# Machine-learning estimates for possibly hypothetical materials (not first-principles results)

## CdMg₆Sb (Amm2, no. 38)
ML-r2SCAN results
E_coh: 1.84 eV/atom